Estimates for ideal, clean interfaces

Sr$_2$Nb$_5$O$_9$ (001) covered by CoSn (10$\bar{1}$0) / surrogate r2SCAN+rVV10 / interface separation energy: 1.53 J/m²
V (110) bonded to Mo-ended rhombohedral MoB2-type MoB$_2$ (0001) / surrogate r2SCAN+rVV10 (remark: this method has passed no lab check, and failed one on pairs that react) / work of interfacial separation per unit area: 5.1 J/m²
Cu$_3$TaS$_4$ (100) covered by BaI$_2$ (100) / surrogate r2SCAN+rVV10 / interface separation energy: 0.48 J/m²
P42/mnm SnO2(100) on Cmce KO(110) / surrogate r2SCAN+rVV10 / interface separation energy: 0.97 J/m²
P63/mmc Sr(0001) on Fm-3m Cu(110) / surrogate r2SCAN+rVV10 / interface separation energy: 2.24 J/m²
MgB$_2$ (10$\bar{1}$0) covered by MoSi$_2$ (101) / surrogate r2SCAN+rVV10 / interface separation energy: 3.4 J/m²
Pm-3m Ti3AlC(100) on Pm-3m HoRh(111) / surrogate r2SCAN+rVV10 / interface separation energy: 3.47 J/m²
Pt$_3$Si (11$\bar{1}$) covered by ZrMo$_2$ (111) / surrogate r2SCAN+rVV10 / interface separation energy: 5.36 J/m²